Surrogate-model predictions

Cmcm HfTe5(010)/Cmc21 Cs2Se3(110); estimated r2SCAN+rVV10 (remark: this method failed a lab check: work of separation); separation work: 0.3 J/m²